# Output of a DFT surrogate for materials that may not exist (not first-principles results)

Formula & Space group & Case & Theory & Remark & Result \\
\hline
ThFeP2Os2Ru2 & #139 & - & ML-DFT (r2SCAN) & without LO-TO splitting & top zone-centre optical mode 389 cm⁻¹ \\
Hf & P63/mmc & dilute Ru solute & ML-DFT (r2SCAN) & - & E_sol relative to the pure solute element 0.50 eV \\
Br in the Al matrix (T = 750 K) & - & - & ML-DFT (r2SCAN) & - & intergranular segregation free energy -1.61 eV \\
Mg3WN4 & #31 & magnesium vacancy diffusion, ion charge: 2, path: the easiest & ML-r2SCAN on a learned potential's paths & - & migration energy barrier 1.25 eV \\
Li3PbSb3Te7 & #146 & - & ML-DFT (r2SCAN) & - & average electron effective mass 0.31 mₑ \\
amorphous Zr42Si21Se37 & - & - & ML-r2SCAN+rVV10 & a learned potential made the glass & Young's modulus 78 GPa \\
Ta2VRh3 & #51 & - & ML-DFT (r2SCAN) & - & G 97 GPa \\
GaAs(110) covered by Au2Bi & - & - & ML-r2SCAN with HSE06 band edges & this method failed a lab check & n-type Schottky barrier height 0.82 eV \\